strontium hydride iodide (P4/nmm), (001) face, from the bulk band edges
functional: ML-DFT-HSE06
ionization potential: 6.72 eV

C9H11AlN2 (C2/m), (10-1) face, from the bulk band edges
functional: ML-DFT-r2SCAN
ionization potential: 5.27 eV

BiSnGaS4 (P21), (001) surface, from the bulk band edges
functional: ML-DFT-HSE06
ionization potential: 5.60 eV

HfLa2O5 (Pnma), (100) face, from the bulk band edges
functional: ML-DFT-r2SCAN
ionization potential: 5.34 eV

Be4MgSe5 (I-4m2), (100) face, from the bulk band edges
functional: ML-DFT-HSE06
ionization potential: 6.26 eV

dicobalt trisulfate (R-3), (11-26) face, from the bulk band edges
functional: ML-DFT-HSE06
ionization potential: 9.83 eV

CrLa2O6 (C2/c), (20-1) face, from the bulk band edges
functional: ML-DFT-r2SCAN
ionization potential: 6.62 eV

BaLa2HgS5 (I4/mcm), (101) surface, from the bulk band edges
functional: ML-DFT-HSE06
ionization potential: 5.87 eV